Q: What does ML-DFT-HSE06 give for RbKSn2O3 (R-3m)?
A: The electronic permittivity is 4.32.

Task: estimate the ML-DFT-HSE06 result for Na₆FeH₈ (Fm3̄m).
Answer: electronic permittivity 2.80

Task: estimate the ML-r2SCAN and r2SCAN+rVV10 result for Ga2TeSe (P-6m2).
Answer: electronic permittivity 8.1

Q: What does ML-r2SCAN and HSE06 give for CuSc₃O₅ (P1̄)?
A: The electronic permittivity is 4.34.

Task: estimate the ML-DFT-HSE06 result for Ca2ScMoO6 (P21/c).
Answer: electronic permittivity 4.76

Task: estimate the ML-DFT-r2SCAN result for RbAl₂AsF₁₂ (R3̄).
Answer: electronic permittivity 1.90

Q: What does ML-DFT-r2SCAN give for BaGeF6 (R-3m)?
A: The electronic permittivity by r2SCAN is 2.27.

Task: estimate the ML-DFT-HSE06 result for CdGaAsS (Pca21).
Answer: electronic permittivity 7.50

Q: What does ML-r2SCANh give for Cs₃KTe₂O₈ (P3̄m1)?
A: The electronic permittivity is 2.53.

Q: What does ML-DFT-HSE06 give for AlGaAg2S4 (P-1)?
A: The electronic permittivity is 5.27.

Q: What does ML-DFT-r2SCAN give for HfB₄O₈ (C2/c)?
A: The electronic permittivity is 3.49.

Task: estimate the ML-r2SCAN and HSE06 result for CeMgZnOF₆ (I4/mcm).
Answer: electronic permittivity 2.68